Predictions of a model fitted to DFT for possibly hypothetical materials (not calculations)

formula & space group & method & mean interband ε2 from 800 to 2500 nm \\
\hline
SrCoAl6 & P4/mmm & ML-DFT-r2SCAN & 32 \\
TiCo4Si2 & P21/m & ML-DFT-r2SCAN & 39 \\
LuAl4In4Fe4 & I4/mmm & ML-DFT-r2SCAN & 37 \\
CoRh3Zn2 & P4/mmm & ML-DFT-r2SCAN & 34 \\
Nb3Pd4P4 & Pm & ML-DFT-r2SCAN & 34 \\
Sc2AlB2 & Cmmm & ML-DFT-r2SCAN & 19 \\
YPdP2 & P4/nmm & ML-DFT-r2SCAN & 36 \\
Sc5Ga3 & P63/mcm & ML-DFT-r2SCAN & 33 \\
Rb2CeCu3Te7 & R3m & ML-r2SCAN+rVV10 & 10 \\
Sc4Au3Ga & P4/mmm & ML-DFT-r2SCAN & 24 \\
HfSb2W8 & C2/m & ML-DFT-r2SCAN & 43 \\
CsIrP & P4/nmm & ML-DFT-r2SCAN & 7 \\
BaCaLa2Ir & P4/mmm & ML-DFT-r2SCAN & 29 \\
SmZn3Mo3Ru5W3 & Pmmm & ML-DFT-r2SCAN & 43 \\
Mg3Zr9Fe16Cu8 & C2/m & ML-DFT-r2SCAN & 46 \\
Ba3Mg3Nb4Si4 & C2/m & ML-DFT-r2SCAN & 25 \\
Y2AuGa3 & P3m1 & ML-DFT-r2SCAN & 22 \\
Mn4MoRh5 & P4/mmm & ML-DFT-r2SCAN & 44 \\
Ir12InSb3 & P4/mmm & ML-DFT-r2SCAN & 28 \\
Ni3Fe2Sn8 & Cmmm & ML-DFT-r2SCAN & 42 \\
Hf2MnSi & Fm-3m & ML-DFT-r2SCAN & 33 \\
Th18Al3Ir2Pt & R-3m & ML-DFT-r2SCAN & 71 \\
La4Pr2Sb3As3Rh8 & P4/nmm & ML-DFT-r2SCAN & 27 \\
Ca2NiSi & Pmm2 & ML-DFT-r2SCAN & 20 \\
La2Si3InGa4 & P-4m2 & ML-DFT-r2SCAN & 53 \\
CaCuSb & P-6m2 & ML-DFT-r2SCAN & 0 \\
RuPdP & Cmcm & ML-DFT-r2SCAN & 24 \\
TaRh4In3 & P4/mmm & ML-DFT-r2SCAN & 30 \\
Ti7CrAl24 & P4/mmm & ML-DFT-r2SCAN & 35 \\
BaCaPtIr & F-43m & ML-DFT-r2SCAN & 17 \\
Y6Si2TeSe3 & C2/m & ML-DFT-r2SCAN & 6 \\
Sr4Au5Rh & P4/mmm & ML-DFT-r2SCAN & 22 \\